# Values estimated by a neural network for possibly hypothetical materials (not simulated directly)

Calculations on K3Na2Cu3PdCl12 (Fddd) with ML-r2SCAN+U+rVV10 yield a formation energy per atom of -1.4 eV/atom.
Calculations on SrBi2O4(100) on a Ca2Sn(100) substrate with ML-r2SCAN+rVV10 (remark: this method failed a lab check) yield a work per unit area to separate the interface into two free surfaces of 0.8 J m-2.
With ML-HSE06 hybrid DFT, we obtain for a neutral O vacancy in Ba2GdNbO6 (Fm-3m) (O-rich) an energy of formation of 6.4 eV.
Calculations on I4/mcm V5Si3(100) on I41/a AgTcO4(101), fit 2 with ML-r2SCAN+rVV10 (remark: this method failed a lab check) yield a work per unit area to separate the interface into two free surfaces of 4.2 J m-2.